Surrogate-model predictions

Crystal & Theory & Remark & Result \\
\hline
ScB$_{2}$(11-20) [P6/mmm] grown on Cu$_{2}$WS$_{4}$(001) [I-42m] & ML-predicted r2SCAN+rVV10 & this method failed a lab check: work of separation & work of separation (WoS) 1.2 J m⁻² \\
Pm-3m HfIr3(100) on Pnma Sb2Se3(100) & ML-predicted r2SCAN+rVV10 & this method failed a lab check: work of separation & work of separation (WoS) 3.1 J m⁻² \\
Li(110) on a La$_{2}$SiO$_{5}$(−101) substrate & ML-predicted r2SCAN+rVV10 & this method failed a lab check: a work of adhesion's change between two substrates & interfacial cleavage energy 0.9 J m⁻² \\
PdCoO$_{2}$(0001) [R-3m] grown on CuAl$_{2}$(110) [I4/mcm] & ML-predicted r2SCAN+rVV10 & - & work of separation (WoS) 5.6 J m⁻² \\
PtCoO$_{2}$(0001) [R-3m] grown on Co(100) [Fm-3m] & ML-predicted r2SCAN+rVV10 & - & work of separation (WoS) 5.9 J m⁻² \\
Pt(001) on a V-terminated V$_{3}$Si(111) substrate & ML-predicted r2SCAN+rVV10 & this method has passed no lab check, and failed one on pairs that react & interfacial cleavage energy 5.7 J m⁻² \\
TiW(111) [Fd-3m] [bcc (111)] grown on Ni$_{3}$N(0001) [P6$_{3}$22] & ML-predicted r2SCAN+rVV10 & - & work of separation (WoS) 5.8 J m⁻² \\
YH$_{2}$(110) [Fm-3m] grown on Bi$_{3}$Se$_{4}$(0001) [R-3m] & ML-predicted r2SCAN+rVV10 & - & work of separation (WoS) 1.9 J m⁻² \\
CaF$_{2}$(111) [Fm-3m] grown on LiBr(110) [Fm-3m] & ML-predicted r2SCAN+rVV10 & - & work of separation (WoS) 0.3 J m⁻² \\
LaMg$_{2}$(111) [Fd-3m] grown on PtSb(10-10) [P6$_{3}$/mmc] & ML-predicted r2SCAN+rVV10 & - & work of separation (WoS) 2.4 J m⁻² \\
MoSi$_{2}$(110) [I4/mmm] grown on Hf$_{2}$S(0001) [P6$_{3}$/mmc] & ML-predicted r2SCAN+rVV10 & - & work of separation (WoS) 4.1 J m⁻² \\
YB$_{12}$(100) [Fm-3m] grown on CaSb$_{2}$O$_{6}$(10-12) [P-31m] & ML-predicted r2SCAN+rVV10 & this method failed a lab check: work of separation & work of separation (WoS) 2.2 J m⁻² \\